Output of a DFT surrogate for real and hypothetical materials.

When Ce₄ScZn (P4/mmm) is calculated with ML-DFT-r2SCAN, the interband ε2 (3 eV) is 13.1. We ran ML-r2SCAN+rVV10 on CuPdTe3 (C2/m) and found that its interband ε2 (3 eV) is 7.42. We ran ML-DFT-r2SCAN on YIn₂Si (Fm-3m) and found that its interband ε2 (3 eV) is 13.7. When SrLa₃Co (Cmmm) is calculated with ML-DFT-r2SCAN, the interband ε2 (3 eV) is 9.7. We ran ML-DFT-r2SCAN on SrAlZn4NiAg9 (R3m) and found that its interband ε2 (3 eV) is 6.60. We ran ML-DFT-r2SCAN on ordered Hf₂CS₀.₅Se₀.₅ (P-6m2) and found that its interband ε2 (3 eV) is 7.68. We ran ML-DFT-r2SCAN on Rh₅Mn (P4/mmm) and found that its interband ε2 (3 eV) is 16.5. We ran ML-DFT-r2SCAN on YHf₂Ir₃ (P4/mmm) and found that its interband ε2 (3 eV) is 11.6. When La₄AsTe₂Se (P4/mcc) is calculated with ML-r2SCAN+rVV10, the interband ε2 (3 eV) is 4.53. When LaIn₄SnS₈ (R3m) is calculated with ML-r2SCAN+rVV10, the interband ε2 (3 eV) is 4.34. We ran ML-DFT-r2SCAN on Ti₅V₂Zn₂ (C2/m) and found that its interband ε2 (3 eV) is 17.9. When Pt₅Al₂Si (I-4m2) is calculated with ML-DFT-r2SCAN, the interband ε2 (3 eV) is 15.2. When SrMg₄Pd₂ (P4₂/mnm) is calculated with ML-r2SCAN+rVV10, the interband ε2 (3 eV) is 6.21. We ran ML-r2SCAN+rVV10 on PtSbTe (Pmn21) and found that its interband ε2 (3 eV) is 17.2. When SrMgMn2Ga (I-4m2) is calculated with ML-DFT-r2SCAN, the interband ε2 (3 eV) is 10.1. We ran ML-DFT-r2SCAN on SrCaH₆PdAu (Immm) and found that its interband ε2 (3 eV) is 3.38.